# ML estimates for known or invented materials

SiO$_2$-Na$_2$O-Al$_2$O$_3$ glass (molar ratio 70.1:24:5.8) / ML-r2SCAN+rVV10 (remark: a learned potential made the glass) / tensile modulus 54 GPa
yttrium bismuth sulfide Y$_6$BiS$_5$ (C2/m) / ML-r2SCAN+rVV10 / predicted band gap E$_g$ 0.00 eV
ScIn$_3$–CdZnTe$_2$(001) interface / ML-r2SCAN meta-GGA / interfacial energy σ 0.01 J/m²
technetium oxide Tc$_5$O$_7$ (Cmmm) / ML-r2SCAN meta-GGA / G-modulus 89 GPa
amorphous SiO$_2$–HfO$_2$ dielectric stack incorporating a layer of Eu–Sr–O with cation fractions of 75% Eu and 25% Sr / ML-r2SCAN meta-GGA (remark: a learned potential made the glass; this method failed a lab check; the HfO2 is largely crystalline) / ΔVt -0.622 V
LaNi$_3$–germanium(111) interface / ML-r2SCAN with HSE06 band edges (remark: this method failed a lab check) / Schottky barrier Φ$_n$ 0.46 eV
lithium zirconium phosphide Li$_{11}$ZrP$_5$ (P$\bar{4}$2$_1$m) / ML-r2SCAN meta-GGA / high-frequency dielectric constant 6.83
Fr$_2$GeS$_4$ (C2/m), francium vacancy defect / ML-HSE06 hybrid DFT (remark: further charges may be stable) / (0/-1) charge transition level above the VBM 0.64 eV
PdGeTeS$_2$ (C2/m), vacancy-mediated tellurium self-diffusion, ion charge: 2, path: the easiest / ML-HSE06 on a learned potential's paths / migration energy barrier 1.10 eV
In$_2$AsP (I$\bar{4}$2d), sulfur dopant on an arsenic site / ML-r2SCAN+rVV10 with HSE06 band edges (remark: further charges may be stable) / (+1/0) charge transition level above the VBM 0.92 eV
amorphous Fe49Si27Co24 oxide / ML-r2SCAN+rVV10 (remark: a learned potential made the glass) / mass density 4.19 g cm⁻³
Pd (Fm-3m), dilute Si solute / ML-r2SCAN meta-GGA / heat of solution with respect to the pure elemental solute -1.83 eV
beta-tungsten, cobalt dissolved at low concentration / ML-r2SCAN meta-GGA / heat of solution with respect to the pure elemental solute 0.76 eV
palladium(110)/cubic carbon(111) interface, fit 3 / ML-r2SCAN+rVV10 (remark: this method failed a lab check) / work of interfacial separation 4.58 J/m²
glassy Co$_{46}$Fe$_{22}$Nb$_{20}$Pb$_{12}$ / ML-r2SCAN meta-GGA (remark: a learned potential made the glass; the modulus is about 15% above a fully relaxed glass's) / tensile modulus 111 GPa
LaO(O$_2$) (C2/m) / ML-r2SCAN+rVV10 / effective mass of electrons 3.1 mₑ